| Compound | Symmetry | System | Functional | Remark | Result |
|---|---|---|---|---|---|
| MgO2H2(0001) with an AlInAs2(112) [zincblende (110)] overlayer | - | - | ML-r²SCAN+rVV10 with HSE06 band edges | - | valence-band offset (film minus the substrate) 0.29 eV |
| amorphous SiO2/HfO2 gate stack with 50% Sr–50% Ta oxide dipole layer | - | - | ML-r2SCAN meta-GGA | a learned potential made the glass; this method failed a lab check; the HfO2 is largely crystalline | threshold voltage shift -0.639 V |
| amorphous Al72Hf15Nb9Sr4 oxide | - | - | ML-r²SCAN+rVV10 | a learned potential made the glass | tensile modulus 144 GPa |
| CaRhAs3 (100) surface | I4mm | - | ML-r2SCAN meta-GGA | - | workfunction 4.11 eV |
| La2ZrZn3 (201) surface | Pmma | - | an ML model of the study of adsorption in HSE06+D4 (starting from r²SCAN's structures) | - | energy of adsorption of HCOO from the D4-corrected HSE06 hybrid functional -3.79 eV |
| CaMn4O5 | I-4 | at 300 K | ML-r²SCAN+U | - | isotopically pure κ_ph 8.3 W m⁻¹ K⁻¹ |
| a-Ba20.5Hf19.7O59.8 | - | - | ML-r²SCAN with HSE06's shift | a learned potential made the glass; this method failed a lab check | estimated Tauc optical gap 5.08 eV |
| ML InSe on an AuIn2(111) electrode | - | - | ML-r²SCAN+rVV10 with HSE06 band edges | this method failed a lab check | barrier height Φ_Bn 0.20 eV |
| Ti4Ge2N3 (21-30) surface | P6_3/mmc | - | ML-r2SCAN meta-GGA | - | workfunction 3.46 eV |
| amorphous Ta55Mg45 oxynitride with 34% N | - | - | ML-r2SCAN meta-GGA | a learned potential made the glass | ε_s 18.4 |
| YSiS4 | Cmc2_1 | - | ML-r²SCAN+rVV10 | - | B_0 30.6 GPa |
| amorphous Lu90Zr6Sr4 oxide | - | - | ML-r²SCAN with HSE06's shift | a learned potential made the glass; this method failed a lab check | estimated Tauc optical gap 5.03 eV |
| Eu3In4Pt6S12O50 | P1 | - | ML-r2SCAN meta-GGA | - | ΔH_f -1.50 eV atom⁻¹ |
| amorphous germanium-silicon-tellurium-selenium (7 at.% Ge, 11 at.% Si, 60 at.% Te and 22 at.% Se) | - | - | ML-r²SCAN with HSE06's shift | a learned potential made the glass; this method failed a lab check | estimated Tauc optical gap 0.79 eV |
| Ta(110)–Al-terminated V2AlC(0001) (211 MAX structure) interface | - | - | ML-r²SCAN+rVV10 | this method failed a lab check | work of separation W_sep 4.32 J/m2 |
| Au(111)–MgTiO3(10−14) (ilmenite structure) interface | - | - | ML-r²SCAN+rVV10 | this method failed a lab check | work of separation W_sep 0.67 J/m2 |